Neural-network predictions for real and hypothetical materials.

ML-r²SCAN+rVV10 with HSE06 band edges gives 1L α-In<sub>2</sub>Se<sub>3</sub> (octahedral In down)/As(01-12) (remark: this method failed a lab check) an electron Schottky barrier of -0.33 eV. ML-r²SCAN+rVV10 with HSE06 band edges predicts that 1L SnSe<sub>2</sub>/Mg(10-10) (remark: this method failed a lab check) has an electron Schottky barrier of 0.04 eV. ML-r²SCAN+rVV10 with HSE06 band edges gives monolayer PtTe2 on Pd(100) (remark: this method failed a lab check) an electron Schottky barrier of 1.01 eV. ML-r²SCAN+rVV10 with HSE06 band edges gives 1L h-BN/Ag(110) (remark: this method failed a lab check) an electron Schottky barrier of 2.31 eV. ML-r²SCAN+rVV10 with HSE06 band edges predicts that 1L PtS<sub>2</sub>/Ru(0001) (remark: this method failed a lab check) has an electron Schottky barrier of 1.26 eV. ML-r²SCAN+rVV10 with HSE06 band edges predicts that 1L ZrNCl/Cd(10-10) (remark: this method failed a lab check) has an electron Schottky barrier of 0.16 eV. ML-r²SCAN+rVV10 with HSE06 band edges gives 1L GeS/Cd(10-10) (remark: this method failed a lab check) an electron Schottky barrier of 0.84 eV. ML-r²SCAN+rVV10 with HSE06 band edges gives 1L Sb<sub>2</sub>Te<sub>3</sub>/HfN(100) (remark: this method failed a lab check) an electron Schottky barrier of -0.41 eV. ML-r²SCAN+rVV10 with HSE06 band edges gives monolayer antimonene on Ag(100) (remark: this method failed a lab check) an electron Schottky barrier of 0.64 eV. ML-r²SCAN+rVV10 with HSE06 band edges predicts that monolayer WS2 on ZrSiSe (remark: this method failed a lab check) has an electron Schottky barrier of 1.16 eV. ML-r²SCAN+rVV10 with HSE06 band edges gives 1L ZrS<sub>3</sub>/1T-TaS<sub>2</sub> (remark: this method failed a lab check) an electron Schottky barrier of 0.64 eV. ML-r²SCAN+rVV10 with HSE06 band edges predicts that 1L TiS<sub>3</sub>/Rh(111) (remark: this method failed a lab check) has an electron Schottky barrier of 0.21 eV. ML-r²SCAN+rVV10 with HSE06 band edges predicts that monolayer MoTe2 on VN(100) (remark: this method failed a lab check) has an electron Schottky barrier of 0.30 eV. ML-r²SCAN+rVV10 with HSE06 band edges predicts that 1L GeS/Ru(0001) (remark: this method failed a lab check) has an electron Schottky barrier of 0.87 eV. ML-r²SCAN+rVV10 with HSE06 band edges predicts that monolayer ZrSe2 on TiTe2 (remark: this method failed a lab check) has an electron Schottky barrier of 0.26 eV. ML-r²SCAN+rVV10 with HSE06 band edges gives 1L GeS/IrTe<sub>2</sub> (remark: this method failed a lab check) an electron Schottky barrier of 1.69 eV. ML-r²SCAN+rVV10 with HSE06 band edges gives monolayer MoS2 on Cu(100) (remark: this method failed a lab check) an electron Schottky barrier of 0.57 eV. ML-r²SCAN+rVV10 with HSE06 band edges gives monolayer InSe on Pd(111) (remark: this method failed a lab check) an electron Schottky barrier of 0.65 eV. ML-r²SCAN+rVV10 with HSE06 band edges gives 1L WSSe (Se side down)/In(101) (remark: this method failed a lab check) an electron Schottky barrier of 0.70 eV. ML-r²SCAN+rVV10 with HSE06 band edges predicts that 1L ZrSe<sub>3</sub>/Ti<sub>3</sub>C<sub>2</sub>Cl<sub>2</sub> (remark: this method failed a lab check) has an electron Schottky barrier of 0.40 eV. ML-r²SCAN+rVV10 with HSE06 band edges gives 1L WSi<sub>2</sub>N<sub>4</sub>/Td-MoTe<sub>2</sub> (remark: this method failed a lab check) an electron Schottky barrier of 1.68 eV. ML-r²SCAN+rVV10 with HSE06 band edges predicts that 1L ZrNCl/PtTe (remark: this method failed a lab check) has an electron Schottky barrier of 0.29 eV. ML-r²SCAN+rVV10 with HSE06 band edges gives 1L BiOI/As(0001) (remark: this method failed a lab check) an electron Schottky barrier of -0.18 eV. ML-r²SCAN+rVV10 with HSE06 band edges predicts that 1L SnS<sub>2</sub>/Td-WTe<sub>2</sub> (remark: this method failed a lab check) has an electron Schottky barrier of 0.26 eV. ML-r²SCAN+rVV10 with HSE06 band edges gives monolayer ZrS3 on In(101) (remark: this method failed a lab check) an electron Schottky barrier of 0.04 eV. ML-r²SCAN+rVV10 with HSE06 band edges gives 1L GeS/NiAl(110) (remark: this method failed a lab check) an electron Schottky barrier of 1.15 eV. ML-r²SCAN+rVV10 with HSE06 band edges gives 1L GeS/Co(10-10) (remark: this method failed a lab check) an electron Schottky barrier of 0.84 eV. ML-r²SCAN+rVV10 with HSE06 band edges gives 1L GaTe/Fe(110) (remark: this method failed a lab check) an electron Schottky barrier of 0.63 eV. ML-r²SCAN+rVV10 with HSE06 band edges gives 1L GaTe/NbN(100) (remark: this method failed a lab check) an electron Schottky barrier of 0.28 eV. ML-r²SCAN+rVV10 with HSE06 band edges gives 1L GaS/Ru(10-10) (remark: this method failed a lab check) an electron Schottky barrier of 0.90 eV.